GaAlTe3 (Cmc21) was studied in ML-r2SCAN+rVV10 shifted to the HSE06 gap, where its birefringence value (Δn) at λ = 589 nm equals 0.4.
Rb5Li2Zr3I3O22 (P1) was studied in ML-r2SCAN shifted to the HSE06 gap, where its birefringence value (Δn) at λ = 589 nm equals 0.04.
Ra4CeAg2SbO11 (P21, No. 4) was studied in ML-r2SCAN+U shifted to the HSE06 gap, where its birefringence value (Δn) at λ = 589 nm equals 0.8.
Rb2GeOSe2 (C2/m, No. 12) was studied in ML-r2SCAN+rVV10 shifted to the HSE06 gap, where its birefringence value (Δn) at λ = 589 nm equals 0.3.
MnZrWO6 (P42nm) was studied in ML-r2SCAN shifted to the HSE06 gap, where its birefringence value (Δn) at λ = 589 nm equals 0.11.
In3AsSe2S (P-6, No. 174) was studied in ML-r2SCAN+rVV10 shifted to the HSE06 gap, where its birefringence value (Δn) at λ = 589 nm equals 0.11.
Within ML-r2SCAN+rVV10 shifted to the HSE06 gap, Cs16In4Br5Cl15 (I4, No. 79) is found to have a birefringence value (Δn) at λ = 589 nm of 0.010.
GaPaBr6 (C2/m, No. 12) was studied in ML-r2SCAN+rVV10 shifted to the HSE06 gap, where its birefringence value (Δn) at λ = 589 nm equals 0.24.
Within ML-r2SCAN+rVV10 shifted to the HSE06 gap, AuSCl (Pmn21, No. 31) is found to have a birefringence value (Δn) at λ = 589 nm of 1.3.
Ra9Y4Al2O18 (Cc, No. 9) was studied in ML-r2SCAN shifted to the HSE06 gap, where its birefringence value (Δn) at λ = 589 nm equals 0.020.
AgTl2UCl6 (C2/m) was studied in ML-r2SCAN+U shifted to the HSE06 gap, where its birefringence value (Δn) at λ = 589 nm equals 0.03.
RbMgRhF6 (Pmmm, No. 47) was studied in ML-r2SCAN shifted to the HSE06 gap, where its birefringence value (Δn) at λ = 589 nm equals 0.05.